Within ML-r²SCAN, TbCuIn in #189 is found to have a phonon-limited resistivity at 300 K of 31 μΩ cm.